Ni₂SnO₄ in Fd3̄m, No. 227 / ML-DFT (r2SCAN) / vibrational free energy F_vib at T = 600 K -41 meV per atom